Surrogate-model predictions

- baddeleyite-type hafnia, Sn_Hf-Fe_i: ML-DFT-HSE06 binding energy (positive if they attract) (between neutral defects) 0.24 eV
- β-silicon nitride, Al_Si-Be_i: ML-DFT-HSE06 binding energy (positive if they attract) (between neutral defects) 3.23 eV
- zincblende boron arsenide, Ca–vacancy pair moving on the B sublattice, 2+ charge state: ML-estimated DFT-r2SCAN migration barrier 3.6 eV
- diamond cubic silicon in Fd-3m, No. 227, Te_Si-Li_i: surrogate DFT-HSE06 binding energy (positive if they attract) (Te_Si(+2) + Li_i(+1) → Te_Si–Li_i(+3)) -0.74 eV